Surrogate-model predictions

When the rhombohedral NiS (02-21)/hexagonal Be (0001) interface is calculated with surrogate r2SCAN+rVV10, the work of separation W_sep is 2 J m⁻².
When the rock-salt NbN (100)/orthorhombic RuSb2 (110) interface is calculated with surrogate r2SCAN+rVV10 (remark: this method failed a lab check: work of separation), the work of separation W_sep is 1.2 J m⁻².
We ran surrogate r2SCAN+rVV10 on the cubic ScAl3 (111)/hexagonal TaS2 (0001) interface and found that its work of separation W_sep is 1.8 J m⁻².
When the tetragonal Cr5B3 (101)/cubic Ir (100) interface is calculated with surrogate r2SCAN+rVV10, the work of separation W_sep is 6.3 J m⁻².
We ran surrogate r2SCAN+rVV10 on the face-centered cubic Ac (110)/γ-Mg2GeO4 (110) interface (remark: this method failed a lab check: work of separation) and found that its work of separation W_sep is 2.8 J m⁻².
When a Tl (0001) coating on MoN (10−11) is calculated with surrogate r2SCAN+rVV10 (remark: this method has passed no lab check, and failed one on pairs that react), the work of separation W_sep is 1.6 J m⁻².
We ran surrogate r2SCAN+rVV10 on Fm-3m Co2FeGa(100) on Pna21 CdP2(100) (remark: this method failed a lab check: work of separation) and found that its work of separation W_sep is 1.8 J m⁻².
We ran surrogate r2SCAN+rVV10 on the tetragonal SrHBr (001)/cubic antiperovskite Na3OCl (100) interface and found that its work of separation W_sep is 0.2 J m⁻².
We ran surrogate r2SCAN+rVV10 on the cubic LaPb3 (110)/cubic CsH (110) interface (remark: this method failed a lab check: work of separation) and found that its work of separation W_sep is 0.6 J m⁻².
When the cubic Ir (100)/monoclinic MoO2 (010) interface is calculated with surrogate r2SCAN+rVV10, the work of separation W_sep is 2.4 J m⁻².
We ran surrogate r2SCAN+rVV10 on P63/mmc Ti2GaN(0001) on Cmce Bi2TeO6(110) (remark: this method failed a lab check: work of separation) and found that its work of separation W_sep is 6.6 J m⁻².
When the tetragonal SrNb4O6 (001)/hexagonal K3P (0001) interface is calculated with surrogate r2SCAN+rVV10 (remark: this method failed a lab check: work of separation), the work of separation W_sep is 0.6 J m⁻².
When P63/mmc Mg(0001) on Pm-3m NbIr3(100) is calculated with surrogate r2SCAN+rVV10, the work of separation W_sep is 4 J m⁻².
When the orthorhombic YFeO3 (001)/cubic GaP (110) interface is calculated with surrogate r2SCAN+rVV10, the work of separation W_sep is 1.7 J m⁻².
We ran surrogate r2SCAN+rVV10 on the CrB-type TaB (010)/rhombohedral RbTmS2 (10-11) interface (remark: this method failed a lab check: work of separation) and found that its work of separation W_sep is 1.5 J m⁻².
We ran surrogate r2SCAN+rVV10 on the cubic Pd3Sn (111)/cubic LaRh2 (111) interface and found that its work of separation W_sep is 2.8 J m⁻².
We ran surrogate r2SCAN+rVV10 on I4/mcm W2B(001) on Pm-3m Fe4N(110) and found that its work of separation W_sep is 5.4 J m⁻².
When P6/mmm NbB2(0001) on P3121 IrGe4(0001) is calculated with surrogate r2SCAN+rVV10, the work of separation W_sep is 4.2 J m⁻².
When the zircon-type HfSiO4 (110)/tetragonal TbPO4 (110) interface is calculated with surrogate r2SCAN+rVV10, the work of separation W_sep is 1.5 J m⁻².
We ran surrogate r2SCAN+rVV10 on I4/mcm Ta2B(001) on Fm-3m RbI(100) (remark: this method failed a lab check: work of separation) and found that its work of separation W_sep is 0.4 J m⁻².
We ran surrogate r2SCAN+rVV10 on the tetragonal NbAs (103)/tetragonal Ba2HfS4 (110) interface (remark: this method failed a lab check: work of separation) and found that its work of separation W_sep is 0.8 J m⁻².
We ran surrogate r2SCAN+rVV10 on the orthorhombic Ag3AsS4 (010)/trigonal CaMg2As2 (10-11) interface and found that its work of separation W_sep is 0.6 J m⁻².
When I4/mmm NbPd3(001) on Pm-3m ZrRu(110) is calculated with surrogate r2SCAN+rVV10, the work of separation W_sep is 4.4 J m⁻².
We ran surrogate r2SCAN+rVV10 on the trigonal Ag2F (10-10)/orthorhombic Rb2S3 (110) interface (remark: this method failed a lab check: work of separation) and found that its work of separation W_sep is 0.7 J m⁻².
We ran surrogate r2SCAN+rVV10 on a Pt3Sn (111) coating on TiN (110) (remark: this method has passed no lab check, and failed one on pairs that react) and found that its work of separation W_sep is 3.2 J m⁻².
When the fcc Cu (110)/tetragonal FePd (001) interface is calculated with surrogate r2SCAN+rVV10, the work of separation W_sep is 3.5 J m⁻².
When Fd-3m HfMo2(111) on Fm-3m Rh2P(100) is calculated with surrogate r2SCAN+rVV10, the work of separation W_sep is 5.8 J m⁻².
We ran surrogate r2SCAN+rVV10 on the tetragonal Pd4S (100)/α-SeO2 (100) interface (remark: this method failed a lab check: work of separation) and found that its work of separation W_sep is 0.9 J m⁻².
We ran surrogate r2SCAN+rVV10 on the face-centered cubic Pt (110)/tetragonal Pr2O2Te (103) interface (remark: this method failed a lab check: work of separation) and found that its work of separation W_sep is 2.1 J m⁻².
When the cubic CdTe (111)A/orthorhombic SrSi6N8 (010) interface is calculated with surrogate r2SCAN+rVV10, the work of separation W_sep is 0.9 J m⁻².
We ran surrogate r2SCAN+rVV10 on Fm-3m Ag(100) on R-3m RbPrSe2(10-11) (remark: this method failed a lab check: work of separation) and found that its work of separation W_sep is 0.5 J m⁻².
We ran surrogate r2SCAN+rVV10 on the ReO3-type ScF3 (110)/β-ZrMo2O8 (001) interface and found that its work of separation W_sep is 0.9 J m⁻².